Estimated by a model fitted to DFT

rutile GeO2 (No. 136), defect pair of a Mo-for-Ge substitution and a N interstitial / ML-predicted HSE06 / E_bind (Mo(Ge)^× + N(i)′ ⇌ (Mo(Ge)–N(i))′, positive means attraction): 0.89 eV
theta-Al2O3, defect pair of an As-for-O substitution and a Be interstitial / surrogate HSE06 / E_bind (As(O)^× + Be(i)^•• ⇌ (As(O)–Be(i))^••, positive means attraction): 0.43 eV
h-BN (P63/mmc), Ga on N's site next to interstitial H / ML-estimated HSE06 / E_bind (Ga(N)^× + H(i)^• ⇌ (Ga(N)–H(i))^•, positive means attraction): 1.91 eV
beta-Ga2O3 (No. 12), defect pair of an As-for-O substitution and a Zn-for-Ga substitution / ML-estimated HSE06 / E_bind (neutral defects, positive means attraction): 2.1 eV
molybdenite (MoS2) (No. 194), defect pair of a Nb-for-Mo substitution and a Cr interstitial / ML-predicted HSE06 / E_bind (Fermi energy at the valence band edge, positive means attraction): 1.02 eV
HfO2 (No. 29), defect pair of a Zr-for-Hf substitution and a Cr interstitial / ML-predicted HSE06 / E_bind (Zr(Hf)^× + Cr(i)′ ⇌ (Zr(Hf)–Cr(i))′, positive means attraction): 0.16 eV
α-quartz O2Si, defect pair of a S-for-O substitution and a Se-for-O substitution / ML-estimated HSE06 / E_bind (Fermi energy at the conduction band edge, positive means attraction): 0.14 eV
rutile SnO2 (P42/mnm), Ta on Sn's site next to interstitial Co / surrogate HSE06 / E_bind (Fermi energy at the conduction band edge, positive means attraction): -0.32 eV
wurtzite GaN (P63mc), interstitial Cl next to interstitial F / surrogate HSE06 / E_bind (neutral defects, positive means attraction): 3.02 eV
monoclinic O2Zr, defect pair of a B-for-Zr substitution and a Re-for-Zr substitution / ML-HSE06 / E_bind (Fermi level at the host's own trapped hole's level, positive means attraction): -0.1 eV
GaInO4Zn (No. 10), defect pair of a Na-for-Ga substitution and an In monovacancy, ordered arrangement of the alloy atoms / surrogate HSE06 / E_bind (Na(Ga)′ + V(In)^× ⇌ (Na(Ga)–V(In))′, positive means attraction): 1.26 eV
rutile TiO2 (P42/mnm), K on Ti's site next to S on O's site / ML-HSE06 / E_bind (Fermi energy at mid-gap, positive means attraction): 0.57 eV
bixbyite In2O3 (Ia-3), In on O's site next to W on In's site / ML-predicted HSE06 / E_bind (In(O)′ + W(In)^••• ⇌ (In(O)–W(In))^••, positive means attraction): 2.51 eV
MgO (No. 225), defect pair of a Li-for-Mg substitution and a N-for-O substitution / estimated HSE06 / E_bind (Li(Mg)^× + N(O)^••• ⇌ (Li(Mg)–N(O))^•••, positive means attraction): 2.63 eV
4H-CSi, defect pair of an Al-for-Si substitution and a N interstitial / ML-HSE06 / E_bind (neutral defects, positive means attraction): 1.83 eV
cubic diamond (C), defect pair of a monovacancy and a Fe interstitial / estimated HSE06 / E_bind (V(C)^× + Fe(i)^• ⇌ (V(C)–Fe(i))^•, positive means attraction): 5.88 eV